compound, symmetry, theory, result
intermetallic Ba8Sr5Ga15Sn12, No. 139, ML-r2SCAN, plasma frequency 2.3 eV
Y3Zn2Rh3, Immm, ML-r2SCAN, plasma frequency 3.8 eV
CuHgPo2, No. 166, ML-r2SCAN+rVV10, plasma frequency 6.3 eV
intermetallic Au2GaBi, No. 59, ML-r2SCAN, plasma frequency 6.2 eV
intermetallic ScZnSn, No. 189, ML-r2SCAN, plasma frequency 2.2 eV
intermetallic Mg5Cu6, No. 31, ML-r2SCAN, plasma frequency 6.4 eV
intermetallic NiRhAuSn, No. 216, ML-r2SCAN, plasma frequency 5.6 eV
Sc3Hf4NbC8 (scandium hafnium niobium carbide), No. 166, ML-r2SCAN, plasma frequency 4.1 eV
Sc2CoB6, Pbam, ML-r2SCAN, plasma frequency 2.3 eV
AgPdZn2Al, Imm2, ML-r2SCAN, plasma frequency 7.1 eV
intermetallic TiNb2Zn, No. 123, "ML-r2SCAN, from the Fermi surface", average Drude plasma frequency 4.5 eV
intermetallic Y2Pt3AgSn4, No. 115, ML-r2SCAN, plasma frequency 4.9 eV
SrRhSi, P4/nmm, ML-r2SCAN+rVV10, plasma frequency 3.4 eV
Y3Sc2Be4H6 (yttrium scandium beryllium hydride), No. 25, ML-r2SCAN, plasma frequency 3.4 eV
Ti14Sn2Te2PPd2, No. 166, ML-r2SCAN, plasma frequency 1.9 eV
Ca2ZrAu3Ge4 (calcium zirconium gold germanide), No. 115, ML-r2SCAN, plasma frequency 3.2 eV
HfRuPtAl, I-4m2, ML-r2SCAN, plasma frequency 5.0 eV
MnFeIr3, Fm-3, ML-r2SCAN, plasma frequency 3.1 eV
intermetallic Ca4NiAu, No. 15, ML-r2SCAN, plasma frequency 2.8 eV
LaPdGe3 (lanthanum palladium germanide), No. 63, ML-r2SCAN, plasma frequency 4.1 eV
Fe3SiC, No. 166, ML-r2SCAN, plasma frequency 1.4 eV
Ga7Ge2 (gallium germanide), No. 149, ML-r2SCAN, plasma frequency 7.6 eV
intermetallic Cr3Ag4SnPt5, No. 15, ML-r2SCAN, plasma frequency 2.7 eV
Sr2Cu3AgGe4 (strontium copper silver germanide), No. 115, ML-r2SCAN, plasma frequency 5.4 eV